Throughout this document, values are a machine-learned model's estimates of what the named functional would produce, not calculations or measurements. Some random noise has been added.

For Ti(0001) on rhombohedral trifluoride-type AlF3(10-10) with 9.2 atoms/nm² of N where the two meet (remark: this method failed a lab check: a work of adhesion's change between two substrates), ML-r2SCAN+rVV10 gives the relaxed interfacial work of separation as 1.50 J/m².
Based on ML-r2SCAN, the interfacial work of separation for Au(111) on Pd-ended PdCoO2(0001) (delafossite structure) with B at a coverage of 0.86 ML where the two meet (remark: not checked against measurements) is estimated at 1.7 J/m².
ML-r2SCAN | NbO(110) (niobium monoxide structure) covered first with Al at 4.0 atoms per nm² and then with Cr(110) (remark: not checked against measurements) | relaxed separation energy per unit area | 3.25 J/m2
The ML-r2SCAN functional places the relaxed separation work for the NiAl(110)/MoC(10-10) (tungsten carbide structure) interface after the addition of N at 5.4 atoms per nm² (remark: not checked against measurements) at 2.4 J/m2.
For the relaxed work of adhesion for the interface between Au(111) and rutile-type RuO2(100) containing Cr impurities at 3.1e14 cm⁻² (remark: not checked against measurements), the ML-r2SCAN value is about 0.48 J/m².
Turning to the Pt(111)/SiO2(001) (α-cristobalite structure) interface after the addition of 0.45 ML of Cl (remark: this method failed a lab check: a work of adhesion's change between two substrates), the ML-r2SCAN+rVV10 relaxed separation work amounts to about 0.88 J/m2.
In this work, the relaxed work of separation (impurity left on the energetically preferred surface) for Pt(001) on O-ended delafossite-type PdCoO2(0001) with S impurities at 1.3e15 cm⁻² trapped beneath the film (remark: not checked against measurements) at the ML-r2SCAN level is about 0.12 J/m2.
The predicted separation energy per unit area (after relaxation, impurity kept on the side that minimizes the energy) for Ru(0001) on HfO2(111) (baddeleyite structure) with Cl impurities at 1.2e15 cm⁻² trapped beneath the film (remark: this method failed a lab check: a work of adhesion's change between two substrates), using ML-r2SCAN+rVV10, is 0.42 J/m2.
Using ML-r2SCAN+rVV10, we find that the interfacial work of separation (both surfaces relaxed, impurity retained by the one that binds it more strongly) for Au(111) in contact with KCl(001) (rock salt structure) across an interface containing Ti at 2.6 atoms per nm² (remark: this method failed a lab check: a work of adhesion's change between two substrates) is 0.4 J/m².
For the Cr(110)/N-ended antiperovskite-type Ti3AlN(001) interface with a sheet density of 9.9e14 O atoms per cm² (remark: not checked against measurements), we find the ML-r2SCAN relaxed separation work to be 2.7 J/m².
Note on an interface holding F at 0.25 monolayer coverage between RuAl(110) and B-ended ZrB2(0001) (aluminium diboride structure) (remark: this method has passed no lab check, and failed one on pairs that react): relaxed separation work (lower of the values for leaving the impurity on the film or on the substrate) with ML-r2SCAN+rVV10 is about 2.9 J/m².
With the ML-r2SCAN+rVV10 functional, the relaxed work of separation (cost per unit area of detaching the film, with the impurity on the more favourable face) for the Au(001)/YF3(111) (β-YF3 structure) interface with 0.93 ML of Cr (remark: this method failed a lab check: a work of adhesion's change between two substrates) works out to 0.98 J/m2.
Checked the ML-r2SCAN+rVV10 impurity-modified work of separation for Sb(0001) in contact with anti-CdI2-type Ta2C(01-11) across an interface containing 8.2e14 Cl atoms per square centimetre (remark: this method has passed no lab check, and failed one on pairs that react) and got about 0.5 J/m².
According to ML-r2SCAN+rVV10, the interfacial work of separation (both surfaces relaxed, impurity retained by the one that binds it more strongly) for Rh(001) on tetragonal zirconia-type HfO2(101) with C impurities at 7.4e14 cm⁻² between them (remark: this method failed a lab check: a work of adhesion's change between two substrates) equals 1.2 J/m².
